Surrogate-model predictions

With ML-estimated r2SCAN+rVV10, we obtain for TcP<sub>3</sub>(100) deposited on Sr<sub>2</sub>B<sub>2</sub>O<sub>5</sub>(100) a work of separation of 0.57 J/m².

With ML-estimated r2SCAN+rVV10, we obtain for Nb<sub>3</sub>Ge(111) deposited on Ti(0001) a work of separation of 4.05 J/m².

Calculations on Ge(111) deposited on Mg<sub>3</sub>Sb<sub>2</sub>(01-11) with ML-estimated r2SCAN+rVV10 yield a work of separation of 1.16 J/m².

Calculations on Mo<sub>2</sub>N(100) deposited on BaF<sub>2</sub>(111) with ML-estimated r2SCAN+rVV10 (remark: this method failed a lab check: work of separation) yield a work of separation of 0.72 J/m².

Calculations on NbRuSb(100) deposited on BaZrN<sub>2</sub>(001) with ML-estimated r2SCAN+rVV10 yield a work of separation of 1.76 J/m².

Calculations on MnPS<sub>3</sub>(001) deposited on AlN(0001)B with ML-estimated r2SCAN+rVV10 yield a work of separation of 0.92 J/m².

With ML-estimated r2SCAN+rVV10, we obtain for I41/amd MoB(001) on I4/mmm BaO2(110) (remark: this method failed a lab check: work of separation) a work of separation of 0.88 J/m².

Calculations on FePt(100) deposited on MgI<sub>2</sub>(0001) with ML-estimated r2SCAN+rVV10 (remark: this method failed a lab check: work of separation) yield a work of separation of 0.46 J/m².

Calculations on P21/m ZrTe3(001) on P213 ZrOS(110) with ML-estimated r2SCAN+rVV10 (remark: this method failed a lab check: work of separation) yield a work of separation of 0.42 J/m².

With ML-estimated r2SCAN+rVV10, we obtain for Pm-3m BaMoO3(100) on Cmmm BiTi8O7(010) a work of separation of 1.43 J/m².

Calculations on P21/m TaSe3(001) on Imm2 Cu2SnTe3(010) with ML-estimated r2SCAN+rVV10 yield a work of separation of 0.31 J/m².

Calculations on Cr(110) on NbSi2(11−21) (C40 structure) with ML-estimated r2SCAN+rVV10 (remark: this method has passed no lab check, and failed one on pairs that react) yield a work of separation of 4.02 J/m².